Estimates for ideal, clean interfaces

P21/m HfSe3(001) on P42/mnm GeO2(100) by ML-r2SCAN+rVV10 → interfacial work of separation 0.2 J m⁻²
Ti₅Si₃(101̄1)/CaAgAs(101̄0) by ML-r2SCAN+rVV10 (remark: this method failed a lab check: work of separation) → interfacial work of separation 2.6 J m⁻²